Surrogate-model predictions

Crystal; Theory; Remark; W_sep [J/m²]
C2/c Cu6Sn5(110) on I-4 Ni3P(101); ML-r²SCAN+rVV10; -; 2.34
Ni2Si(001) [Pnma]/TiC(100) [Fm-3m]; ML-r²SCAN+rVV10; -; 3.05
I4/mcm Ir3Si(110) on Ia-3 Mg3P2(100); ML-r²SCAN+rVV10; this method failed a lab check: work of separation; 2.8
Rh(111)–Mo-terminated CuAl2-structured Mo2B(001) interface; ML-r²SCAN+rVV10; this method has passed no lab check, and failed one on pairs that react; 5.76
NbIr(100) [P4/mmm]/V3B2(100) [P4/mbm]; ML-r²SCAN+rVV10; -; 5.77
Ag2BaSnS4(010) [I222]/InSe(0001) [P6_3/mmc]; ML-r²SCAN+rVV10; -; 0.23
MgB2(10-11) [P6/mmm]/PtGe2(110) [Pnnm]; ML-r²SCAN+rVV10; -; 2.31
LiZn(110) [Fd-3m]/InTaO4(110) [P2/c]; ML-r²SCAN+rVV10; this method failed a lab check: work of separation; 2.12
ZnPtF6(01-12) [R-3]/BAs(110) [F-43m]; ML-r²SCAN+rVV10; -; 1.06
Cu2CdSiTe4(001) [I-42m]/Cu2HgSiTe4(001) [I-42m]; ML-r²SCAN+rVV10; -; 0.57
HfB12(111) [Fm-3m]/Ta5N6(0001) [P6_3/mcm]; ML-r²SCAN+rVV10; -; 4.24
Pnma GdScO3(110) on R-3m AgScO2(0001); ML-r²SCAN+rVV10; -; 1.69
Pnnm Pd2B(110) on P4/mcc TaTe4(100); ML-r²SCAN+rVV10; -; 1.15
Nb(110)–anti-rutile-structured Ti2N(101) interface; ML-r²SCAN+rVV10; this method has passed no lab check, and failed one on pairs that react; 3.63
Pm-3m Sc3InN(110) on P-3m1 SrMg2N2(0001); ML-r²SCAN+rVV10; this method failed a lab check: work of separation; 1.55
V3Si(100) [Pm-3n]/Ta5N6(10-10) [P6_3/mcm]; ML-r²SCAN+rVV10; -; 4.68
NbRu(111) [P4/mmm]/FePt(001) [P4/mmm]; ML-r²SCAN+rVV10; -; 4.62
NbP(001) [I4_1md]/LuPd(110) [Pm-3m]; ML-r²SCAN+rVV10; -; 3.45
P-6m2 MoP(10-11) on Fm-3m MgO(100); ML-r²SCAN+rVV10; this method failed a lab check: work of separation; 0.97
Be(10-10) [P6_3/mmc]/Na(100) [Im-3m]; ML-r²SCAN+rVV10; -; 1.28
ZnIn2Te4(100) [I-4]/InAs(100) [F-43m]; ML-r²SCAN+rVV10; -; 1.28
Cu3Al(001) [Pmmn]/NbGa3(001) [I4/mmm]; ML-r²SCAN+rVV10; -; 2.84
La(100) [Fm-3m]/ZnP2(001) [P4_32_12]; ML-r²SCAN+rVV10; this method failed a lab check: work of separation; 1.97
Pd20Te7(11-20) [R-3]/Rh2P(111) [Fm-3m]; ML-r²SCAN+rVV10; -; 2.5